Surrogate-model predictions

ML-estimated r2SCAN+rVV10 run on InP(110)/LaYO3(100) interface finished: work of separation = 1.36 J m⁻²
ML-estimated r2SCAN+rVV10 run on P63/mmc CrSb(0001) on P63/mmc PtSb(10-10) finished: work of separation = 1.96 J m⁻²
ML-estimated r2SCAN+rVV10 run on ZrTe(10-10)/Ho2O2Se(01-11) interface (remark: this method failed a lab check: work of separation) finished: work of separation = 0.42 J m⁻²
ML-estimated r2SCAN+rVV10 run on ScPt3(100)/Th2N2Te(101) interface (remark: this method failed a lab check: work of separation) finished: work of separation = 1.6 J m⁻²